At the ML-r2SCAN level, LaYPd2Au4 in Pmmn shows a predicted band gap of 0.00 eV.

According to ML-LDA, Cs21Sc5Ga16Sb14As2 in R3 has a shear modulus of 10.6 GPa.

According to ML-r²SCAN+rVV10, Tl3NbSe4 in I-43m has a hole mass of 0.91 m_e.

At the ML-r²SCAN with HSE06 band edges level, Sr on W's site in Ba3W2O9 in R-3c (remark: further charges may be stable) shows a transition level above valence band (0/-1) of 1.58 eV.

At the ML-r²SCAN+rVV10 level, the VN (100)/ML MoS2 contact shows a unrelaxed work of separation of 0.68 J/m².

At the ML-r2SCAN level, LaTcO4Cl in C2/m shows a predicted band gap of 0.40 eV.

At the ML-HSE06 level, Cr replacing Y (Cr(Y)) in YPS (Y2Si2O7) in C2/m (remark: further charges may be stable) shows a transition level above valence band (0/-1) of 4.17 eV.

At the ML-r2SCAN level, (H3O)2KInF6 in P1 shows a hole mass of 20.0 m_e.

At the ML-r2SCAN level, Y3Al10Zn5 in C2/m shows a predicted band gap of 0.00 eV.

According to ML-r2SCAN, the (001) facet of MgZn3O4 in P-1 has a surface energy of 0.95 J/m2.

At the ML-r2SCAN level, Hf in the Al matrix (T = 550 K) shows a free energy of segregation to grain boundaries of -0.33 eV.

According to ML-r2SCAN, Ag and Mg on each other's sites in YMgAg in P-62m (charge: 0) has an energy to exchange two nearby atoms of 0.63 eV.

According to ML-r2SCAN, a-Fe64Si5B3P28 (remark: a learned potential made the glass; the modulus is about 15% above a fully relaxed glass's) has a Young's modulus of 157 GPa.

According to ML-HSE06, non-crystalline 46.7SrO·44.6SiO2·8.7Ta2O5 (remark: a learned potential made the glass) has a predicted gap with tail states of 5.25 eV.

At the ML-r2SCAN level, Ag2AsOF5 in Imm2 shows a hole mass of 6.1 m_e.

At the ML-HSE06 level, KPuVBr6 in Cm shows a predicted band gap of 2.16 eV.

At the ML-r²SCAN+rVV10 level, the (100) facet of Zn2SnSiAs4 in I-4 shows a surface energy of 0.95 J/m2.

At the ML-r²SCAN+rVV10 level, monoclinic In6S7 (101) on a tetragonal BaTe2 (112) substrate, fit 2 (remark: this method failed a lab check) shows a work of separation of 0.64 J/m².

According to ML-r2SCAN, a film of MoAl5 on Si (111), with segregated Pd has an interface energy of 0.66 J/m².

According to ML-r2SCAN, the (11-21) facet of Li8Zn24Po5 in P-62m has a surface energy of 0.50 J/m2.

At the ML-r²SCAN on a learned potential's paths level, B migration by the vacancy mechanism in Ag3B5O9 in P-6m2 (charge: 1, path: the easiest) shows a migration barrier of 1.59 eV.

At the ML-r2SCAN level, the Al_Mn–Mn_Al double antisite in Mn3AlC in Pm-3m (charge: 0) shows an energy to exchange two nearby atoms of 1.30 eV.

At the ML-r²SCAN+rVV10 with HSE06 band edges level, Sb replacing Sn (Sb(Sn)) in stannic sulfide (SnS2) in P-3m1 (remark: further charges may be stable) shows a transition level above valence band (0/-1) of 1.80 eV.

According to an ML model of a dielectric-dependent hybrid + spin-orbit coupling, the junction between YxBi1−xScO3 (x = 0.5) and KTaO3, (001) orientation, at the in-plane lattice constant of SrSnO3 (remark: this method failed a lab check) has a hole barrier from the first layer into the second of 0.76 eV.

At the ML-r2SCAN level, Y2Sc2SiAsSeS in Cmmm shows a shear modulus of 58 GPa.

According to ML-r2SCAN, a neutral N vacancy (V(N)) in Sc4ZnN5 in C2/m (N-rich) has a formation energy of -0.49 eV.

At the ML-r2SCAN level, Bi(TeO3)F in P21/m (temperature: 300) shows a mean lattice thermal conductivity with one isotope of each element at 300 K by the Boltzmann equation in r2SCAN of 1.20 W/(m K).

According to ML-r2SCAN, the (110) facet of Hg2Nb2Se7 in Fd-3m has a surface energy of 0.23 J/m2.

According to ML-r2SCAN, CaSn2Ge4In in R-3m has a bulk modulus of 50.6 GPa.

At the ML-r2SCAN level, Y6Ga4Co2Ir3Ru in P1 shows a plasma frequency of 2.12 eV.

At the ML-r2SCAN level, a film of RhSn2 on AlGaSb2 (110) shows an interface energy of 0.59 J/m².

At the ML-r²SCAN+rVV10 level, non-crystalline 41.8Bi2O3·34HfO2·24.1ZrO2 (remark: a learned potential made the glass) shows a density of 8.24 g/cm³.